Estimates, from a fitted model

# ML-estimated thermal conductivity λ [W/(m K)]; ML-estimated Debye temperature [K]; ML-estimated linear thermal expansion coefficient [10⁻⁶/K]; ML-estimated shear modulus [GPa]; ML-estimated melting point T_m [kelvins]
InSbIr: 14.8, 230, 9.9, 42.3, 1400
Cd0.14Zn0.86Te: 3.75, 210, 8.2, 21.5, 1400
LiSbOBr2: 0.84, 170, 26.9, 11.0, 650
Ca6Sr6P3N13: 2.71, 410, 12.0, 44.3, 1700
CeCu0.6Fe3.4Bi12: 1.48, 150, 16.9, 23.6, 790
SeCoP (F-43m, No. 216): 15.9, 510, 8.5, 112, 1500
Ga0.8Al0.2Sb: 13.2, 280, 6.3, 33.0, 990
CoIn2Si2Te8: 0.97, 180, 11.3, 15.5, 920
Ag2SrS2: 1.08, 230, 16.0, 24.2, 1400
VK3Se4: 0.87, 160, 32.1, 6.7, 980
MnCoMg (F-43m): 15.2, 400, 14.8, 53, 1200
EuClSe: 1.63, 210, 16.8, 22.6, 1300
Rb5GeAs3: 0.72, 150, 30.0, 7.9, 930
CuTiF6: 2.37, 320, 22.1, 23.0, 880
PdSnNi: 31.6, 270, 14.5, 45.5, 1300
MgErGeAs3: 2.29, 280, 8.9, 32.6, 1300
KNd(MoO4)2: 2.65, 310, 13.3, 27.3, 1400
AgAlSO: 1.24, 290, 8.4, 27.4, 1400
RhMg3Cs12I3Cl18: 0.426, 150, 31.8, 7.9, 820
As3CeS10Zn: 1.29, 230, 12.4, 13.6, 920
AlGaCuTe4: 2.77, 210, 9.3, 21.7, 1100
NdBa3SbSe5O10: 1.11, 260, 14.5, 23.8, 1300
CaH2S2 (P-3m1, No. 164): 7.2, 290, 14.8, 11.8, 860
GaITe3: 0.75, 150, 19.5, 11.1, 740
InAlS3: 1.40, 270, 10.4, 18.9, 1200
Ag12Sb4S13: 0.322, 130, 16.6, 6.6, 770
Co0.3Mg0.7SiN2Yb0.02O0.03: 10.9, 770, 4.6, 97, 2000
Bi4Br7Cs6I12Tl: 0.194, 110, 33.6, 6.9, 840
thulium phosphide: 9.8, 350, 9.8, 66, 2900
KSnTe4In: 0.66, 130, 21.6, 8.5, 830
ZnSnP1.6As0.4: 3.64, 340, 7.3, 38.1, 1100
Zn2Ca2As3: 2.25, 320, 15.3, 37.3, 1600